glassy In24Sb49Se27 was studied in ML-r2SCAN+rVV10 (remark: a learned potential made the glass), where its average coordination number equals 3.4. Within ML-r2SCAN+rVV10, amorphous Ge30As32Sb8Te30 (remark: a learned potential made the glass) is found to have an average coordination number of 3.0. Within ML-r²SCAN, melt-quenched amorphous Fe37Co27Nb20Al16 (remark: a learned potential made the glass) is found to have an average coordination number of 12.6. glassy Ge28Te52Se20 was studied in ML-r2SCAN+rVV10 (remark: a learned potential made the glass), where its average coordination number equals 2.6. glassy Zr34Te44Se22 was studied in ML-r2SCAN+rVV10 (remark: a learned potential made the glass), where its average coordination number equals 4.5. Within ML-r2SCAN+rVV10, glassy Sn5As11Se84 (remark: a learned potential made the glass) is found to have an average coordination number of 2.2. glassy Ni62Zn18N20 was studied in ML-r²SCAN (remark: a learned potential made the glass), where its average coordination number equals 10.4. Within ML-r2SCAN+rVV10, glassy Sb10Se90 (remark: a learned potential made the glass) is found to have an average coordination number of 2.1. Within ML-r²SCAN, melt-quenched amorphous Ni48Fe42B10 (remark: a learned potential made the glass) is found to have an average coordination number of 12.3. amorphous P45La18Se37 was studied in ML-r2SCAN+rVV10 (remark: a learned potential made the glass), where its average coordination number equals 3.8. Within ML-r2SCAN+rVV10, amorphous Ti39S41Ga20 (remark: a learned potential made the glass) is found to have an average coordination number of 7.5. amorphous As60Y15Te21Se4 was studied in ML-r2SCAN+rVV10 (remark: a learned potential made the glass), where its average coordination number equals 3.6.